Machine-learning estimates, not calculations

{"formula": "hexagonal boron nitride", "case": "As_N-Mn_B", "xc": "estimated HSE", "remark": "shallow levels aren't counted", "transition level below conduction band (+1/0) [eV]": 3.56}
{"formula": "HfZrO4", "sg": "Pc", "case": "Sc on Hf's site next to interstitial F, an ordered alloy", "xc": "ML-predicted HSE", "binding energy (positive if they attract) (Sc_Hf(-1) + F_i(-1) → Sc_Hf–F_i(-2)) [eV]": 0.03}
{"formula": "low quartz (silicon dioxide)", "case": "Na_Si-Sn_Si", "xc": "surrogate HSE", "remark": "shallow levels aren't counted", "transition level below conduction band (-2/-3) [eV]": 3.66}
{"formula": "monoclinic HfO2", "sg": "P21/c", "case": "interstitial N next to interstitial Na", "xc": "ML-HSE", "binding energy (positive if they attract) (Fermi level at the host's own trapped hole's level) [eV]": -0.19}
{"formula": "bixbyite In2O3", "sg": "Ia-3", "case": "Ta on In's site next to Ti on In's site", "xc": "surrogate HSE", "binding energy (positive if they attract) (Fermi level at mid-gap) [eV]": -0.51}
{"formula": "wurtzite gallium(III) nitride", "sg": "P6_3mc, no. 186", "case": "Vac_Ga-N_i", "xc": "estimated HSE", "remark": "shallow levels aren't counted", "transition level below conduction band (-1/-2) [eV]": 0.57}
{"formula": "rutile germanium oxide", "case": "Mn_Ge-Ni_i", "xc": "ML-predicted HSE", "remark": "shallow levels aren't counted", "transition level above valence band (0/-1) [eV]": 3.49}
{"formula": "beta-gallia", "case": "Be_Ga-La_Ga", "xc": "ML-predicted HSE", "binding energy (positive if they attract) (Be_Ga(0) + La_Ga(0) → Be_Ga–La_Ga(0)) [eV]": 0.61}
{"formula": "wurtzite aluminium nitride", "case": "Si_Al-C_i", "xc": "estimated HSE", "binding energy (positive if they attract) (Fermi level at the conduction band's bottom) [eV]": 1.73}
{"formula": "zinc-blende CdTe", "sg": "F-43m", "case": "B on Cd's site next to Br on Te's site", "xc": "ML-HSE", "binding energy (positive if they attract) (between neutral defects) [eV]": 0.03}
{"formula": "rhombohedral lanthanum aluminum oxide", "sg": "R-3c, no. 167", "case": "Ca_La-Li_i", "xc": "ML-estimated HSE", "remark": "shallow levels aren't counted", "transition level above valence band (+2/+1) [eV]": 0.03}
{"formula": "GaSb", "sg": "F-43m", "case": "Co migration by the interstitial mechanism, zinc-blende, charge +2", "xc": "ML-predicted r²SCAN", "migration barrier [eV]": 0.48}
{"formula": "C (carbon)", "sg": "Fd-3m, no. 227", "case": "B_C-Bi_C", "xc": "ML-HSE", "remark": "shallow levels aren't counted", "transition level above valence band (0/-1) [eV]": 4.75}
{"formula": "molybdenite (molybdenum(IV) sulfide)", "sg": "P6_3/mmc, no. 194", "case": "Ta_Mo-Fe_i", "xc": "ML-predicted HSE", "remark": "shallow levels aren't counted", "transition level above valence band (+1/0) [eV]": 0.84}
{"formula": "diamond-cubic germanium", "case": "O_Ge-Si_Ge", "xc": "ML-estimated HSE", "binding energy (positive if they attract) (O_Ge(+2) + Si_Ge(0) → O_Ge–Si_Ge(+2)) [eV]": 0.22}
{"formula": "zinc blende ZnTe", "sg": "F-43m, no. 216", "case": "interstitial magnesium (Mg_i) diffusion, q = +2", "xc": "surrogate r²SCAN", "migration barrier [eV]": 0.74}
{"formula": "β-Si3N4", "sg": "P63/m", "case": "C on Si's site next to Y on Si's site", "xc": "ML-predicted HSE", "remark": "shallow levels aren't counted", "transition level above valence band (-2/-3) [eV]": 4.72}
{"formula": "2H-tungsten(IV) selenide", "case": "F_Se-Ti_W", "xc": "ML-predicted HSE", "binding energy (positive if they attract) (between neutral defects) [eV]": 1.92}
{"formula": "zinc blende ZnS", "sg": "F-43m, no. 216", "case": "interstitial lanthanum (La_i) diffusion, q = +3", "xc": "surrogate r²SCAN", "migration barrier [eV]": 1.47}
{"formula": "alpha-aluminium oxide", "sg": "R-3c, no. 167", "case": "Te_O-Vac_Al", "xc": "surrogate HSE", "binding energy (positive if they attract) (Fermi level at mid-gap) [eV]": 1.54}
{"formula": "BAs", "sg": "F-43m", "case": "Ge migration by the interstitial mechanism, zinc-blende, charge +1", "xc": "estimated r²SCAN", "migration barrier [eV]": 1.63}
{"formula": "diamond cubic Si", "sg": "Fd-3m", "case": "Co on Si's site next to Sn on Si's site", "xc": "surrogate HSE", "binding energy (positive if they attract) (Fermi level at the valence band's top) [eV]": 0.21}
{"formula": "anatase titania", "case": "F_O-K_i", "xc": "surrogate HSE", "binding energy (positive if they attract) (F_O(+1) + K_i(+1) → F_O–K_i(+2)) [eV]": -0.09}
{"formula": "hexagonal La2O3", "sg": "P-3m1", "case": "Ga on La's site next to Mg on La's site", "xc": "ML-predicted HSE", "binding energy (positive if they attract) (Ga_La(-2) + Mg_La(-1) → Ga_La–Mg_La(-3)) [eV]": 0.04}